Estimates, from a fitted model

# ML-estimated total thermal conductivity [W m⁻¹ K⁻¹]; ML-estimated Debye temperature Θ_D [K]; ML-estimated formation enthalpy [eV atom⁻¹]
Al2GeO5 [Pnnm] = 6.1, 721, -2.93
Ba3TiBi5 = 3.0, 146, -0.86
SrCa6Cd5Sb2As6 = 1.3, 260, -0.92
YPbClO2 = 2.1, 235, -2.57
LiSrBi = 2.2, 214, -0.91
KAlBr4 = 0.58, 132, -1.67
AlO = 23, 656, -2.82
Sb4Ir3 = 6.0, 270, -0.38
La2IrSn8 = 11, 209, -0.56
Ba2EuI7 [No. 14] = 0.60, 114, -1.85
YCuSb = 4.6, 312, -0.77
Tb2Pd2O7 [No. 227] = 5.0, 461, -2.14
CrSiSe3 = 2.0, 262, -0.63
HfCoN = 9, 456, -1.20
MoS0.98Se1.02 = 33, 283, -0.88
Eu3AlS4Cl = 1.5, 258, -2.23
ordered K0.5Rb0.5I = 1.5, 115, -1.70
Br4Cl2Zn3 = 1.2, 150, -1.23
Ca3As14 [No. 14] = 1.7, 237, -0.45
Ba2P = 3.2, 159, -0.95
Sr4GdB3O10 = 1.5, 408, -3.25
Rb2La2Hf4PtO13 = 1.8, 389, -3.26
AlBrCl6 = 1.1, 149, -0.97
Ca4.99Nd0.01P3O12F = 2.0, 552, -3.35